* amorphous Al68Ca18Y14 oxide: ML-r²SCAN+rVV10 (remark: a learned potential made the glass) gravimetric density 3.4 g/cm³
* non-crystalline As43Ge16Mg41: ML-r²SCAN+rVV10 (remark: a learned potential made the glass) gravimetric density 3.9 g/cm³